Approximate values: calculated results with some random noise added.

For Bi in place of Ge or Si at the interface of Si on Si0.75Ge0.25(001) (0.83×10¹⁴ per cm²) (remark: the alloy is an ordered stand-in), the approximate DFT-r2SCAN impurity segregation energy (interface minus bulk Si0.75Ge0.25) is -0.01 eV.
For a system consisting of diffusion of the Cu_Ru-V_Ru complex in hcp ruthenium metal, the approximate DFT-r2SCAN vacancy formation energy E_f is about 2.8 eV.
For the conduction band discontinuity ΔEc (positive if higher in GaN) for In0.3125Al0.4375Ga0.25N/GaN on a (0001) GaN substrate, the approximate HSE06 + spin-orbit coupling value is about 0.37 eV.
The short answer is that the approximate r²SCAN+rVV10 with HSE06 band edges conduction band discontinuity ΔEc (positive if higher in AlAs) for cubic AlAs(110) on top of tetragonal PrOBr(001) (remark: 4f levels left out) is about -1.6 eV.
The table lists the approximate DFT-r2SCAN energy at the Si site in bulk Si0.75Ge0.25 relative to the main interface site for B in place of Ge or Si at the interface of Si0.75Ge0.25 on Si(110) (1.19×10¹⁴ per cm²) (remark: the alloy is an ordered stand-in) as 0.01 eV.
According to approximate r²SCAN (VASP, relaxed), the change in electron Schottky barrier height for B substituting for Si in plane 2 (site 1, 4 Si neighbors) at the a-Zr0.50Si0.50/Si interface, sample 3 equals about 0.4 eV.
System: VN(100)/1L-MoSSe (Se side down) (remark: this method failed a lab check: a barrier's change between two contacts, against spectra); functional: approximate r²SCAN+rVV10 with HSE06 band edges; Schottky barrier height for electrons: about 0.34 eV.
The approximate DFT-HSE06 result for the metastable (0/−) level relative to the valence band maximum of a Ti vacancy (V_Ti) in antiferrodistortive STO (remark: sensitive to the host's soft mode; the perfect host can distort, which the reference lacks; the host may rearrange around v_Ti(0); v_Ti can rearrange into a lower defect) is 1.12 eV.
The valence band discontinuity ΔEv (positive if higher in SrMg2As2) that approximate r²SCAN+rVV10 with HSE06 band edges assigns to trigonal SrMg2As2(0001) on top of cubic Si(111) is -0.2 eV.
For reference, the approximate DFT-HSE06 pair binding energy for neutral pair from neutral constituents (positive if bound) for W on In's site next to a vacancy of In in bixbyite In2O3 (Ia-3) is about 5.6 eV.
The approximate r²SCAN+rVV10 result for the interfacial work of separation of antifluorite Ir2P(100) deposited on zinc-blende AlSb(100) (remark: this method failed a lab check: work of separation) is 4.08 J/m2.
Based on approximate DFT-r2SCAN, the mean segregation energy ΔE_seg per point defect for a Σ17(410) grain boundary in Co with F in hole 1 and F in hole 3 is estimated at -2.39 eV.
